ML estimates for possibly hypothetical materials (not first-principles results)

ML-r²SCAN+rVV10 run on a-Ge43Sb17Se22Te18 (remark: a learned potential made the glass) finished: formation energy relative to the pure elements = 0.01 eV atom⁻¹
ML-r²SCAN+rVV10 run on amorphous Si77B23 oxynitride with 21% N (remark: a learned potential made the glass) finished: elastic modulus (E) = 80 GPa
ML-r²SCAN with HSE06 band edges run on Ba3CaSe4 (P4/mmm), Li on Ba's site, in the growth that favours it most (remark: further charges may be stable) finished: formation energy with the Fermi level at midgap = 0.37 eV
ML-r²SCAN with HSE06's shift run on amorphous Al62Si24B14 oxide (remark: a learned potential made the glass; this method failed a lab check) finished: estimated Tauc optical gap = 6.19 eV
ML-r²SCAN with HSE06's shift run on a-Te0.71In0.29O1.855 (remark: a learned potential made the glass; this method failed a lab check) finished: estimated Tauc optical gap = 3.65 eV
ML-r²SCAN+rVV10 run on InSe(0001) (P6_3/mmc) on a Mg2GeO4(110) substrate (remark: this method failed a lab check) finished: separation work = 0.34 J/m²
ML-r²SCAN+rVV10 with HSE06 band edges run on YZn(110)/Ca3Ti2O7(100) (remark: this method failed a lab check) finished: n-SBH = 0.17 eV
ML-r2SCAN run on A15 Ta, dilute W solute finished: E_sol relative to the pure solute element = -0.10 eV